These calculated values have been blurred a little, so none is exact

We ran approximate HSE06 on the zirconium–magnesium complex (ZrHf–MgHf) in m-HfO$_{2}$ (remark: the host may rearrange around Mg_Hf–Zr_Hf(+1); a lower state of Mg_Hf–Zr_Hf(+1) may be missing) and found that its donor level (+1/0) above E$_{v}$ is 0.39 eV. We ran approximate HSE06 on the cobalt–germanium complex (Co$_{\mathrm{i}}$–Ge$_{\mathrm{Si}}$) in Si-I (remark: at or just beyond a band edge in HSE06) and found that its donor level (+1/0) above E$_{v}$ is 1.2 eV. We ran approximate HSE06 on the nitrogen–nitrogen complex (N$_{\mathrm{i}}$–N$_{\mathrm{C}}$) in 4H-SiC [P6$_{3}$mc] and found that its donor level (+1/0) above E$_{v}$ is 0.8 eV. When the hydrogen–hydrogen complex (H$_{\mathrm{i}}$–H$_{\mathrm{i}}$) in 2H-AlN is calculated with approximate HSE06, the transition level (+2/0) above E$_{v}$ is 2.38 eV.